Surrogate-model predictions for real and hypothetical materials:

crystal	symmetry	case	functional	result
orthorhombic AlZn2CuSe4	Immm	neutral Al monovacancy (V_Al), aluminum-rich environment	ML-r²SCAN	unrelaxed formation energy 3.77 eV
triclinic Ga2Cs3F9	P-1	-	ML-HSE06	electronic polarisability 17.0 Å³ per formula unit
RbLiCa2Cl6	R3	-	ML-r²SCAN shifted to the HSE06 gap with spin–orbit coupling	birefringence at long wavelengths 0.0048
triclinic Cr4AgGdS8	P-1	-	ML-r²SCAN	lead of parallel spins over the best other order -3 meV per magnetic atom
C8H20ClAlNO3	C2	-	ML-r²SCAN+rVV10 shifted to the HSE06 gap	refractive index at 589 nm 1.56
tetragonal In2MgLi5	P42/mcm	-	ML-r²SCAN	lowest plasma frequency 5.54 eV
tetragonal Ir3NiCu6Zn17	I4/mmm	-	ML-r²SCAN	reflectance (dip in reflectance) 49.1 %
Cd(0001) on top of Sr2TiO4(001)	-	-	ML-r²SCAN+rVV10	spacing 2.91 Å